Estimated by a model fitted to DFT

| crystal | space group | system | theory | result |
|---|---|---|---|---|
| HfZrO4 | Pc | interstitial I atoms [+1], ordered ferroelectric | ML-predicted r2SCAN | activation energy for migration 1.11 eV |
| TiN | - | vacancy-assisted F on Ti sites (with V_Ti), rock-salt | ML-r2SCAN | migration barrier 3.48 eV |
| ZnSe | F-43m | migration of interstitial Co, zinc-blende, charge 0 | surrogate HSE06 | migration barrier 0.34 eV |
| CoSi2 | Fm-3m | Co-site P with an adjacent Co vacancy, fluorite-type | ML-estimated r2SCAN | diffusion barrier 3.01 eV |